All results below come from a machine-learned surrogate that estimates what the named method would give; none is a calculation or measurement. Some random noise has been added.

The defect binding energy (pair and separate parts all uncharged, positive means bound) obtained with surrogate HSE06 for ZrSiO4 (I41/amd) containing the Be-on-Zr substitution and C at a site normally held by Zr as nearest neighbours is 2.2 eV.
For a system consisting of the Ni interstitial as a nearest neighbour of H at a site normally held by O in α-Al2O3, the surrogate HSE06 defect binding energy (pair and separate parts all uncharged, positive means bound) is 4.8 eV.
The complex binding energy (sum of the two neutral formation energies minus that of the neutral pair) obtained with surrogate HSE06 for H on the O sublattice in the first coordination shell of the O_i defect in quartz-type GeO2 is about 4.2 eV.
The value we adopt for the surrogate HSE06 pairing energy (isolated neutral defects minus neutral pair, positive if bound) of a single Ti interstitial immediately neighbouring the Ga-on-C substitution in C (Fd-3m) is about 5.62 eV.
